Machine-learning estimates, not calculations

- orthorhombic Si2N2O, Cd_Si substitutional defect and substitutional Ca on the Si site side by side: ML-predicted HSE06 binding energy with pair and constituents neutral 1.46 eV
- In2O3, Cu on In moving with a neighbouring V_In with charge -5, bixbyite: estimated r2SCAN kinetic barrier to long-range diffusion 1.88 eV
- InGaZnO4 [P2/m], one O atom in an interstitial position and Mg occupying one Zn site side by side, an ordered alloy: estimated HSE06 binding energy evaluated at the conduction band's bottom 0.35 eV
- β-Ga2O3 [C2/m], complex of one N atom in an interstitial position and a single Si atom replacing Ga at nearest-neighbour separation: estimated HSE06 (remark: shallow levels aren't counted) position of the +2/+1 level above the VBM 1.93 eV
- wurtzite GaN, O on N's site next to interstitial K: ML-predicted HSE06 binding energy, neutral complex from neutral partners -0.16 eV
- diamond-cubic Ge [Fd-3m], one C atom in an interstitial position paired with Sb substituting for Ge at nearest-neighbour distance: ML-HSE06 energy released by the reaction Sb_Ge(+1) + C_i(0) → Sb_Ge–C_i(+1) 0.24 eV
- cubic ZnS, first-neighbour pair formed by a single Si atom replacing S and substitutional N on the S site: ML-predicted HSE06 binding energy of the complex formed via N_S(-1) + Si_S(+2) → N_S–Si_S(+1) 2.05 eV
- wurtzite ZnO, Li_i defect and Y occupying one Zn site side by side: surrogate HSE06 binding energy (positive if they attract) (Fermi level at the conduction band's bottom) -0.39 eV
- CaF2 [Fm-3m], interstitially diffusing Cr, q = +3, fluorite-type: surrogate r2SCAN migration energy 2.36 eV
- AlAs, C atom at an interstitial site with charge +2, zinc-blende: estimated r2SCAN migration barrier 0.98 eV
- A-La2O3, complex of an As_La substitution and Y in place of one La atom: estimated HSE06 (remark: shallow levels aren't counted) ε(0/-2) referenced to the valence band edge 3.79 eV
- hexagonal BN, Li_B-Y_B pair: estimated HSE06 (remark: shallow levels aren't counted) position of the 0/-1 level above the VBM 2.46 eV
- cubic GaP, vacancy of Ga next to interstitial Fe: surrogate HSE06 (remark: shallow levels aren't counted) charge transition level (0/-1) below the conduction band minimum 1.87 eV
- wurtzite BeO, Y on Be's site next to interstitial C: surrogate HSE06 (remark: shallow levels aren't counted) thermodynamic -1/-3 level above the valence band 8.88 eV
- TiO2 [P42/mnm], interstitial F diffusion, rutile, charge -1: ML-estimated HSE06 migration barrier 0.53 eV
- monoclinic HfO2, Li_Hf substitutional defect paired with one In atom in place of a host Hf atom at nearest-neighbour distance: estimated HSE06 (remark: shallow levels aren't counted) -2/-4 ionization level above the VBM 2.13 eV
- ZnTe, -1 state of diffusing Au interstitials, zinc-blende: ML-estimated HSE06 diffusion barrier 0.73 eV
- bulk 2H-WSe2, diffusing Ga interstitials in the +1 charge state: ML-estimated r2SCAN long-range migration barrier 1.37 eV
- 4H-SiC [P63mc], complex of the La_Si substitutional defect and the N_C substitutional defect at nearest-neighbour separation: estimated HSE06 reaction energy gain for La_Si(+1) + N_C(+1) → La_Si–N_C(+2) 0.67 eV
- α-quartz SiO2, interstitial Na adjacent to a single Li interstitial: estimated HSE06 (remark: shallow levels aren't counted) distance of the +2/0 level below the conduction band 2.66 eV
- rutile SnO2, C on O's site next to Zn on Sn's site: surrogate HSE06 (remark: shallow levels aren't counted) +5/+4 ionization level above the VBM 0.54 eV
- GaSb-I, 1NN complex of an extra Be atom between lattice sites with C on the Ga sublattice: ML-predicted HSE06 (remark: shallow levels aren't counted) ε(0/-1) referenced to the valence band edge 0.56 eV
- SnO [P4/nmm], diffusing Br interstitials carrying total charge +1, tetragonal: ML-r2SCAN migration energy 0.8 eV
- diamond cubic Si [Fd-3m], one Cr atom in an interstitial position paired with the N_i defect at nearest-neighbour distance: ML-estimated HSE06 (remark: shallow levels aren't counted) +1/0 level relative to the VBM 0.42 eV
- 2H-MoS2 [P63/mmc], missing molybdenum atom beside zinc in place of one molybdenum atom: ML-predicted HSE06 energy released by the reaction Zn_Mo(0) + v_Mo(-1) → Zn_Mo–v_Mo(-1) 1.62 eV
- cubic GaAs, La on Ga's site next to Y on Ga's site: ML-predicted HSE06 energy released by the reaction La_Ga(0) + Y_Ga(0) → La_Ga–Y_Ga(0) -0.06 eV
- ZrO2, +4 state of C on interstitial sites, tetragonal: ML-estimated r2SCAN migration barrier 1.44 eV
- zinc-blende InP [F-43m], single S atom replacing P and interstitial Fe side by side: ML-estimated HSE06 (remark: shallow levels aren't counted) +2/+1 thermodynamic level (from VBM) 0.53 eV
- zircon-type HfSiO4, complex of substitutional Be on the Hf sublattice and a Hf_i interstitial: ML-estimated HSE06 fixed-charge binding energy for Be_Hf(-2) + Hf_i(-1) → Be_Hf–Hf_i(-3) 1.08 eV
- Si3N4 [P63/m], Te migration by the vacancy mechanism, β-phase, on N's site, paired with a vacancy of N, charge 0: ML-r2SCAN migration barrier 5.04 eV
- Mo [Im-3m], P migration by the vacancy mechanism, bcc, on Mo's site, paired with a vacancy of Mo: ML-estimated r2SCAN migration enthalpy 1.49 eV
- tetragonal SrTiO3 [I4/mcm], Nb substituting for Ti as a nearest neighbour of one H atom in an interstitial position: ML-predicted HSE06 binding energy (positive if they attract) (Nb_Ti(+1) + H_i(+1) → Nb_Ti–H_i(+2)) -0.16 eV